Surrogate-model predictions

Calculations on B on the Hf site next to Al on the Hf site (BHf–AlHf) in monoclinic hafnium(IV) oxide in P21/c with estimated HSE yield a complex binding energy for Fermi level at the conduction band minimum (positive means attraction) of -0.07 eV. With surrogate HSE, we obtain for F on the As site next to Be on the Ga site (FAs–BeGa) in zinc-blende gallium monoarsenide (remark: shallow levels aren't counted) a (1+/1-) CTL above the VBM of 0.99 eV. Calculations on interstitial Br (Br_i) diffusion in yttrium oxide fluoride in R-3m (rhombohedral, charge state -1) with ML-estimated HSE yield a migration barrier of 1.17 eV. Calculations on Si on the Zr site next to Mo on the Zr site (SiZr–MoZr) in monoclinic zirconium(IV) oxide with surrogate HSE (remark: shallow levels aren't counted) yield a (2-/3-) CTL below the CBM of 0.09 eV. Calculations on Cl on the N site next to C on the N site (ClN–CN) in h-boron nitride in P63/mmc with ML-HSE yield a complex binding energy for neutral pair from neutral constituents (positive means attraction) of 2.92 eV. With ML-predicted HSE, we obtain for N on the O site next to As on the O site (NO–AsO) in beta-gallium sesquioxide a complex binding energy for Fermi level in the middle of the gap (positive means attraction) of 1.7 eV. With surrogate HSE, we obtain for interstitial Cu next to substitutional O (Cu_i–O_C) in cubic diamond (carbon) a complex binding energy for neutral pair from neutral constituents (positive means attraction) of 3.38 eV. Calculations on a Zn monovacancy next to Ba on the Zn site (VZn–BaZn) in wurtzite zinc monoxide in P63mc with ML-estimated HSE yield a complex binding energy for (Ba_Zn-V_Zn)^2- from Ba_Zn^0 + V_Zn^2- (positive means attraction) of 0.77 eV. With ML-HSE, we obtain for interstitial H next to Zr on the Ga site (H_i–Zr_Ga) in wurtzite gallium mononitride (remark: shallow levels aren't counted) a (2+/0) CTL above the VBM of 2.1 eV. With ML-predicted HSE, we obtain for Si on the Hf site next to Sc on the Si site (SiHf–ScSi) in hafnium(IV) silicate in I41/amd a complex binding energy for (Sc_Si-Si_Hf)^2- from Sc_Si^1- + Si_Hf^1- (positive means attraction) of 0.47 eV. With ML-estimated HSE, we obtain for interstitial Na next to substitutional Se (Na_i–Se_Si) in diamond cubic elemental silicon a complex binding energy for neutral pair from neutral constituents (positive means attraction) of 0.57 eV. Calculations on Hf on the Ga site next to Al on the Ga site (HfGa–AlGa) in zinc-blende gallium monophosphide with ML-HSE yield a complex binding energy for Fermi level at the valence band maximum (positive means attraction) of 0.01 eV.